Values estimated by a neural network for known or invented materials (not calculations).

crystal; symmetry; case; theory; remark; result
Y4TiSn2Se2O18; C2/c; interstitial Y, in the growth that favours it most; ML-r²SCAN with HSE06 band edges; further charges may be stable; formation energy with Fermi level in mid gap 4.34 eV
Mo5Si3 on Ge(111); -; -; ML-DFT-r2SCAN; -; interface energy 1.45 J/m²